CaZn6Si2 [P4/mmm] by ML-DFT (r2SCAN) => reflectance (550 nm) 62.1 %
SiTe2(01-11)/LiNbO2(0001) stack by ML-r²SCAN+rVV10 with HSE06 band edges (remark: this method failed a lab check) => hole barrier 0.08 eV
Sc6C2PS3 [C2/m] by ML-DFT (r2SCAN) => permittivity at 633 nm (ε1) 11.8
PbMgGeCl6 [Imm2] by ML-r²SCAN+rVV10 shifted to the HSE06 gap => efficiency of an ideal solar cell 0.5 μm thick by direct absorption 0.1 %